Approximate values from a learned model for known or invented materials (not first-principles results):

[ML-r²SCAN+rVV10] orthorhombic RuGa2(001) on CsCl-type LiTl(110), fit 3 (remark: this method failed a lab check): work of separation per unit area = 1.9 J/m^2
[ML-r²SCAN+rVV10] cubic magnesium aluminate (100) on hexagonal zinc oxide (0001)B, fit 3 (remark: this method failed a lab check): work of separation per unit area = 3.5 J/m^2
[ML-r²SCAN+rVV10] cubic ScAuSn(110) on rhombohedral strontium cyanamide (01-12), fit 2 (remark: this method failed a lab check): work of separation per unit area = 0.9 J/m^2
[ML-r²SCAN+rVV10] hexagonal magnesium(0001) on fcc aluminum(100) (remark: this method failed a lab check): work of separation per unit area = 1.5 J/m^2
[ML-r²SCAN+rVV10] R-3m RbNdSe2(10-11) on P41212 TeO2(101) (remark: this method failed a lab check): work of separation per unit area = 0.7 J/m^2
[ML-r²SCAN+rVV10] tetragonal zinc gallium selenide (100) on rhombohedral Ba3As2O8(0001) (remark: this method failed a lab check): work of separation per unit area = 0.2 J/m^2
[ML-r²SCAN+rVV10] body-centered tetragonal indium(101) on rhombohedral MgPdF6(0001) (remark: this method failed a lab check): work of separation per unit area = 3.5 J/m^2
[ML-r²SCAN+rVV10] cubic calcium oxide (100) on triclinic In4Sn3O12(001) (remark: this method failed a lab check): work of separation per unit area = 1.3 J/m^2
[ML-r²SCAN+rVV10] C2/m SrBi2O4(100) on F-43m BeTe(100), fit 2 (remark: this method failed a lab check): work of separation per unit area = 0.8 J/m^2
[ML-r²SCAN+rVV10] cubic SiC2N4(100) on cubic gallium phosphide (100), fit 2 (remark: this method failed a lab check): work of separation per unit area = 1.3 J/m^2
[ML-r²SCAN+rVV10] bcc niobium(111) on rhombohedral Bi2Te2Se(0001) (remark: this method failed a lab check): work of separation per unit area = 2.2 J/m^2
[ML-r²SCAN+rVV10] 4H silicon carbide (10-10) on tetragonal tungsten disilicide (101), fit 2 (remark: this method failed a lab check): work of separation per unit area = 3.1 J/m^2